Rough figures, taken from calculations and perturbed at random.

For the (+2/+1) CTL above the VBM for Mg_Hf-La_Hf in HfO2 (Pca2_1) (remark: the host may rearrange around La_Hf–Mg_Hf(+2); the host may rearrange around La_Hf–Mg_Hf(+1)), the approximate hybrid DFT (HSE06) value is about 0.47 eV.
Note on the yttrium monosilicide/zinc sulfide (110) contact (remark: this method failed a lab check: a barrier's change between two contacts on one III–V crystal; this method failed a lab check: a barrier's change between two nitrides or other such compounds on Si or Ge): Schottky barrier height for electrons with approximate r²SCAN with HSE06 band edges is about 1.2 eV.
If you need the CBM of RuP2 relative to InAs for orthorhombic ruthenium diphosphide (101) on top of cubic indium arsenide (100), approximate r²SCAN+rVV10 with HSE06 band edges gives about 0.6 eV.
In this work, the Schottky barrier height for electrons for the TaV2/6H-SiC(000-1) contact (remark: this method failed its lab check) at the approximate r²SCAN with HSE06 band edges level is 1.2 eV.
In approximate r²SCAN+rVV10 with HSE06 band edges, the Schottky barrier height for holes associated with the β′-TaRu(101)/orthorhombic silver metagermanate (011) interface (remark: this method failed a lab check: a barrier's change between two metals on one substrate) is about 1.37 eV.
The approximate r²SCAN+rVV10 with HSE06 band edges prediction for the VBM of Pb2O3 relative to BeO of monoclinic lead sesquioxide (10-1) on top of hexagonal beryllium oxide (10-10) is 1.8 eV.
For diffusion of O-site F via O vacancies in Ga2O3 (C2/m, β-phase, 1+ charge state), the highest solute-jump saddle-point energy Esp expected from approximate DFT (r2SCAN) is about 3.31 eV.
The approximate DFT (r2SCAN) result for the impurity segregation energy (interface minus bulk Si0.5Ge0.5) of Pb in place of Ge or Si at the interface of Si0.5Ge0.5 on Si(111) (1.95×10¹⁴ per cm²) (remark: the alloy is an ordered stand-in) is -0.02 eV.
This section concerns a Σ5(210) cobalt grain boundary with boron occupying interstitial position 1, whose per-defect segregation energy in approximate LDA (VASP) is about -2.48 eV.
In approximate DFT (r2SCAN), the highest solute-jump saddle-point energy Esp associated with diffusion of Ta-site W via Ta vacancies in TaC (Fm-3m, rock-salt) is about 4.85 eV.
The approximate DFT (r2SCAN) value of the impurity segregation energy (interface minus bulk Si0.75Ge0.25) for Si0.75Ge0.25 on (110) Si with Sb substitution for either Ge or Si at the interface (areal density 1.19 × 10¹⁴ cm⁻²) (remark: the alloy is an ordered stand-in) is about 0.03 eV.
The approximate hybrid DFT (HSE06) value of the metastable (-1/-2) CTL below the CBM for Sn_Hf-N_O in monoclinic HfO2 is 0.30 eV.
Our approximate hybrid DFT (HSE06) estimate of the metastable (-1/-2) CTL below the CBM for H_i-B_Si in beta-Si3N4 is about 2.53 eV.
Note on Imma Zn2SnO4(010) [spinel (110)] on Pn-3m Cu2O(110): VBM of Zn2SnO4 relative to Cu2O with approximate r²SCAN+rVV10 with HSE06 band edges is -1.75 eV.
For C_i-P_Si in 4H-SiC, the (+1/0) CTL below the CBM at the approximate hybrid DFT (HSE06) level of theory is 1.76 eV.
For the pairing energy for neutral pair from neutral constituents (energy released on pairing) of V_O-N_O in ZnO, approximate hybrid DFT (HSE06) yields 0.70 eV.
We report the approximate DFT (r2SCAN) impurity energy difference (In0.25Ga0.75As bulk minus GaAs bulk) for Se in place of As at the interface of In0.25Ga0.75As on GaAs(001) (1.56×10¹⁴ per cm²) as about -0.3 eV.
